Estimates, from a fitted model

# ML-estimated atomic volume [Å³ per atom]; ML-estimated highest Raman-active frequency [cm⁻¹]; ML-estimated energy of formation [eV/atom]
CoInO4: 11.25, 757, -1.27
CH2Pb4Br6O4: 20.9, 1950, -1.09
P21/c KCrBrO3: 20.0, 934, -1.75
BHO9P2RbV: 12.26, 1989, -2.45
C6F4N2Se: 13.51, 1940, -0.40
TmB9H2C3S5: 13.27, 2487, -0.45
Gd2O6Zn3: 13.21, 627, -2.70
Bi6NdO21P4Rb: 14.25, 1029, -2.13